krautite MnHAsO4·H2O; ML-r2SCAN+U (remark: without LO-TO splitting); ω_max(Γ) 3512 cm⁻¹
Ca4Au2O9 (P-3c1); ML-r2SCAN meta-GGA; predicted band gap 2.00 eV